Estimates for ideal, clean interfaces

a film of trigonal MgI2(01-11) on rhombohedral BiAlO3(11-20) was studied in estimated r²SCAN+rVV10, where its work of separation equals 0.79 J/m².
a film of tetragonal Ti4O5(100) on hexagonal CdS(10-10) was studied in estimated r²SCAN+rVV10 (remark: this method failed a lab check: work of separation), where its work of separation equals 1.63 J/m².
Within estimated r²SCAN+rVV10, a film of hexagonal Zr5Si3(0001) on rhombohedral Ti5Al2C3(0001) is found to have a work of separation of 3.95 J/m².
Within estimated r²SCAN+rVV10, a film of rhombohedral GaBO3(10-11) on rhombohedral FeBO3(10-11) is found to have a work of separation of 1.15 J/m².
Within estimated r²SCAN+rVV10, a film of trigonal Ti2O(0001) on hexagonal Mg(10-10) is found to have a work of separation of 2.5 J/m².
P42/mnm CoGa3(100) on Im-3m Ir3Ge7(100) was studied in estimated r²SCAN+rVV10, where its work of separation equals 2.18 J/m².
Within estimated r²SCAN+rVV10, Pnma Ni2Si(100) on Fm-3m PbTe(100) (remark: this method failed a lab check: work of separation) is found to have a work of separation of 1.66 J/m².
Within estimated r²SCAN+rVV10, a film of cubic LaMg(110) on perovskite YScO3(001) (remark: this method failed a lab check: work of separation) is found to have a work of separation of 1.93 J/m².
Within estimated r²SCAN+rVV10, a film of A15 Nb3Te(110) on hexagonal YB2(10-11) is found to have a work of separation of 3.82 J/m².
Within estimated r²SCAN+rVV10, a film of fcc Ni(100) on tetragonal W2B(001) is found to have a work of separation of 6.28 J/m².
Within estimated r²SCAN+rVV10, a film of orthorhombic HfTe5(010) on orthorhombic ZrGe2(010) is found to have a work of separation of 1.05 J/m².
a film of cubic Fe(100) on tetragonal SrNb4O6(001) was studied in estimated r²SCAN+rVV10, where its work of separation equals 2.82 J/m².
Within estimated r²SCAN+rVV10, a film of η′-Cu6Sn5(001) on tetragonal BaMoO4(101) (remark: this method failed a lab check: work of separation) is found to have a work of separation of 0.54 J/m².
the Re(0001)/VSi2(0001) interface was studied in estimated r²SCAN+rVV10 (remark: this method has passed no lab check, and failed one on pairs that react), where its work of separation equals 4.92 J/m².
Within estimated r²SCAN+rVV10, Cmcm ScGe2(010) on I41/amd ThCl4(001) (remark: this method failed a lab check: work of separation) is found to have a work of separation of 0.97 J/m².
a film of hexagonal LaZn5(11-21) on tetragonal Mo3B2(100) was studied in estimated r²SCAN+rVV10, where its work of separation equals 3.49 J/m².